Approximate values from a learned model for real and hypothetical materials.

Ca₂Cr₂Ge₃Pb₃ (Cm) was studied in ML-r2SCAN, where its bulk modulus equals 48.0 GPa.
GaPd (P4/nmm) was studied in ML-r2SCAN, where its plasma frequency equals 6.88 eV.
a Pt(111)/B-terminated ScB₂(0001) stack was studied in ML-r2SCAN+rVV10 (remark: this method failed a lab check), where its work of separation equals 4.78 J/m².
K₂LaTlSe₄ (P2/m) was studied in ML-r2SCAN+rVV10, where its mean electron effective mass equals 0.35 electron masses.
The (131) surface of ZnCoB (Fmmm) was studied in an ML model of the study of adsorption in HSE06 (starting from r2SCAN's structures), where its adsorption energy of H by HSE06 equals -0.71 eV.
NdGd₇Se₇SF₈ (P4/nmm) was studied in ML-r2SCAN, where its mean electron effective mass equals 0.43 electron masses.
Within ML-r2SCAN, BaAc₂V₂Ga₂O₁₂ (P1) is found to have a static dielectric constant of 21.3.
H_{O} in Mg(VO₃)₂ (Pa3̄) was studied in ML-DD-RSH-CAM (remark: further charges may be stable), where its transition level above valence band (+1/0) equals 3.12 eV.
Within ML-r2SCAN, Co₈SnSi₂ (C2/m) is found to have a plasma frequency of 4.24 eV.
C₈H₄N₂S₂ (P2₁/c) was studied in ML-r2SCAN+rVV10, where its hole mass equals 4.3 m_e.
Within ML-HSE06, NaAmW₂O₈ (I4̄) is found to have a predicted band gap of 3.44 eV.
Migration of the Mg vacancy in Mg₃Al₂P₄ (P4̄2m) (ion charge: 2, path: the easiest) was studied in ML-r2SCAN on a learned potential's paths, where its migration barrier equals 0.63 eV.
TaCuAl₂C₄ (Pm) was studied in ML-PBEsol, where its shear modulus equals 102 GPa.
TiSnCuZn (F4̄3m) was studied in ML-HSE06, where its predicted band gap equals 0.00 eV.
Within ML-r2SCAN+rVV10, Mg₁₈Pd₈ZnGaSb₈Te₁₂ (Pm) is found to have a formation energy of -0.73 eV per atom.
amorphous Hf0.7Nb0.3O1.84N0.2 on 4H-SiC was studied in ML-r2SCAN with hybrid band edges (remark: a learned potential made the glass; this method failed a lab check), where its electron barrier equals -0.07 eV.